Q: What does ML-r2SCAN with HSE06 band edges give for P on Li's site in Na8Li12P10O35 [C2/c] (remark: further charges may be stable)?
A: The transition level ε(-/0) measured from the VBM is 5.47 eV.

Task: estimate the ML-r2SCAN with HSE06 band edges result for EuSi2 on Si(111) (remark: this method failed a lab check).
Answer: Φ$_{Bn}$ 0.54 eV

Q: What does ML-r2SCAN with HSE06 band edges give for YRh2 on O-terminated diamond(111) (remark: this method failed a lab check)?
A: The Φ$_{Bn}$ is 4.41 eV.

Task: estimate the ML-r2SCAN with HSE06 band edges result for a vacancy on the scandium sublattice in YSc$_{3}$S$_{6}$ [P2$_{1}$/m] (at the defect's most favorable μ limit) (remark: further charges may be stable).
Answer: E$_{form}$ (E$_{F}$ at midgap) 1.52 eV